Machine-learning estimates, not calculations

- Pd(100) on a Ni₂In₃(011̄1) substrate: surrogate r²SCAN+rVV10 work of separation 3.1 J/m²
- Ni₂In₃(101̄0) on a CrB₄(100) substrate: surrogate r²SCAN+rVV10 work of separation 3.4 J/m²